# Surrogate-model predictions for materials that may not exist (not first-principles results)

NiSiO3 [C2/c], Si on Ni's site, in the growth that favours it most by ML-r²SCAN with HSE06 band edges (remark: further charges may be stable) => formation energy with Fermi level in mid gap 2.77 eV
RbNa2BO3 [Pmmn], F on O's site, in the growth that favours it most by ML-r²SCAN with HSE06 band edges (remark: further charges may be stable) => formation energy with Fermi level in mid gap 0.82 eV
V₂Hg₅Se₃S₄ [#12], Se self-interstitial, under the most favorable growth conditions for the defect by ML-r²SCAN+rVV10 with HSE06 band edges (remark: further charges may be stable) => formation energy with Fermi level in mid gap 1.15 eV
AgCd₂GaTe₄ [#121], Cd-on-Ga antisite defect, under the most favorable growth conditions for the defect by ML-r²SCAN+rVV10 with HSE06 band edges (remark: further charges may be stable) => formation energy with Fermi level in mid gap 0.23 eV
LiTlS₂ [#122], F replacing S, under the most favorable growth conditions for the defect by ML-r²SCAN with HSE06 band edges (remark: further charges may be stable) => formation energy with Fermi level in mid gap 1.27 eV
Cu2ZnSiTe2Se2 [C2], Ti on Si's site by an ML model of the study of a defect (r²SCAN, against HSE06's band edges) (remark: further charges may be stable) => defect's formation energy in mid-gap, under the growth that favours it 0.87 eV
MgHg₂S₃ [#44], Sc replacing Mg, under the most favorable growth conditions for the defect by ML-r²SCAN+rVV10 with HSE06 band edges (remark: further charges may be stable) => formation energy with Fermi level in mid gap 0.05 eV
GaGeP [#156], H interstitial defect, under the most favorable growth conditions for the defect by ML-r²SCAN with HSE06 band edges (remark: further charges may be stable) => formation energy with Fermi level in mid gap 1.88 eV
zinc tin nitride [#33], Li replacing Zn by an ML model of the study of a defect (r²SCAN, against HSE06's band edges, with one trapped carrier's self-interaction removed) (remark: further charges may be stable) => defect's formation energy in mid-gap, under the growth that favours it 1.71 eV
Gd₆SeO₁₂ [#148], Se-site vacancy, under the most favorable growth conditions for the defect by ML-r²SCAN with HSE06 band edges (remark: further charges may be stable) => formation energy with Fermi level in mid gap 6.60 eV
magnesium molybdate [#12], H interstitial defect by an ML model of the study of a defect (r²SCAN, against HSE06's band edges) (remark: further charges may be stable) => defect's formation energy in mid-gap, under the growth that favours it 0.38 eV
Tl₂ThF₆ [#189], O replacing F by an ML model of the study of a defect (r²SCAN+rVV10, against HSE06's band edges) (remark: further charges may be stable) => defect's formation energy in mid-gap, under the growth that favours it 0.48 eV
ordered MgSe₀.₈S₀.₂ [#71], Cl replacing S, under the most favorable growth conditions for the defect by ML-r²SCAN with HSE06 band edges (remark: further charges may be stable) => formation energy with Fermi level in mid gap -0.64 eV
gallium niobate [#60], Fe replacing Ga, under the most favorable growth conditions for the defect by ML-r²SCAN with HSE06 band edges (remark: further charges may be stable) => formation energy with Fermi level in mid gap 0.20 eV
InS [I4/mmm], interstitial Co by an ML model of the study of a defect (r²SCAN, against HSE06's band edges) (remark: further charges may be stable) => defect's formation energy in mid-gap, under the growth that favours it 1.06 eV
Mg₃WO₆ [#148], W-on-Mg antisite defect, under the most favorable growth conditions for the defect by ML-r²SCAN with HSE06 band edges (remark: further charges may be stable) => formation energy with Fermi level in mid gap -1.65 eV